Surrogate-model predictions

At the surrogate r2SCAN+rVV10 level, a Nb2C (100)/Ga (001) stack shows a work of separation of 3.41 J/m².
According to surrogate r2SCAN+rVV10, Cmcm TaB(010) on P4/mmm TlAlF4(001) (remark: this method failed a lab check: work of separation) has a work of separation of 0.66 J/m².
According to surrogate r2SCAN+rVV10, Zn (0001) bonded to TiO2-terminated BaTiO3 (001) (remark: this method failed a lab check: a work of adhesion's change between two substrates) has a work of separation of 0.81 J/m².
According to surrogate r2SCAN+rVV10, C2/m Pt3Si(10-1) on Cmcm Hf3AlN(001) has a work of separation of 4.35 J/m².
At the surrogate r2SCAN+rVV10 level, Pm-3m TiRu(100) on Im-3m Ir3Ge7(100) shows a work of separation of 4.09 J/m².
At the surrogate r2SCAN+rVV10 level, a perovskite CaSnO3 (001)/LaRhO3 (001) stack shows a work of separation of 3.27 J/m².
According to surrogate r2SCAN+rVV10, a HfMo2 (100)/BaMoO3 (100) stack has a work of separation of 3.46 J/m².
According to surrogate r2SCAN+rVV10, a TbAs (100)/Nd2O2Se (01-11) stack (remark: this method failed a lab check: work of separation) has a work of separation of 0.96 J/m².
According to surrogate r2SCAN+rVV10, P4/mbm V3B2(110) on Fm-3m NbN(100) has a work of separation of 3.94 J/m².
At the surrogate r2SCAN+rVV10 level, Pm-3m NbRh3(100) on P4/mmm TiAlN2(001) [rock salt (100)] shows a work of separation of 3.49 J/m².
According to surrogate r2SCAN+rVV10, a HfSi2 (021)/V2MoO8 (010) stack (remark: this method failed a lab check: work of separation) has a work of separation of 2.17 J/m².
According to surrogate r2SCAN+rVV10, a NbC (100)/LaNi2 (100) stack has a work of separation of 2.8 J/m².
At the surrogate r2SCAN+rVV10 level, a Sn (110)/TiW (100) [bcc (100)] stack shows a work of separation of 3.06 J/m².
At the surrogate r2SCAN+rVV10 level, a PrB6 (111)/B6As (01-12) stack (remark: this method failed a lab check: work of separation) shows a work of separation of 2.31 J/m².
According to surrogate r2SCAN+rVV10, a NdSb (100)/ε-GaSe (0001) stack (remark: this method failed a lab check: work of separation) has a work of separation of 0.3 J/m².
At the surrogate r2SCAN+rVV10 level, a MnGa (001)/tetragonal GeO2 (100) stack (remark: this method failed a lab check: work of separation) shows a work of separation of 2.87 J/m².